Values estimated by a neural network for possibly hypothetical materials.

formula & space group & method & result \\
\hline
Pu9Cd2PbO12F18 & Fm-3m & ML-DFT (r2SCAN) & vibrational Helmholtz free energy at 298 K 8 meV per atom \\
ScGeSeF5 & Imma & ML-r2SCAN + spin-orbit coupling & energy separation of the spin-split valence bands 0.0 meV \\
Y13Si6NSe6 & R-3, No. 148 & ML-DFT (r2SCAN) & largest principal plasma frequency 1.5 eV \\
Bi3AsO7 & C2221, No. 20 & ML-DFT (r2SCAN) & energy offset between the first and second valence bands 0.05 eV \\
RhSbSe4 & P2/m, No. 10 & ML-r2SCAN+rVV10 & predicted energy gap including spin-orbit interaction 0.1 eV \\
Li2ZnGa2Se5 & Cmc21 & ML-hybrid DFT (HSE06) & predicted minimum direct band gap 2.5 eV \\
Rb3Co2F7 & I4/mmm, No. 139 & ML-r2SCAN+U shifted to the HSE06 gap & Abbe value 77 \\
Ag2InGaSe4 & I-42m & ML-DFT (r2SCAN) & shear wave velocity 1.6 km/s \\
trigonal MgCl2 (0001)/orthorhombic Pt3Ge2 (001) & - & ML-r2SCAN+rVV10 & shortest interfacial contact distance 3.2 Å \\
H2Cd(SO4)2 & C2/c, No. 15 & ML-DFT (r2SCAN) & polaronic binding energy of a conduction electron 175 meV \\
As2S6O21 & P-1, No. 2 & ML-r2SCAN+rVV10 & hydrostatic bulk modulus 19 GPa \\
Si2SnWS8 & P-1, No. 2 & ML-DFT (r2SCAN) & elastic modulus c66 15 GPa \\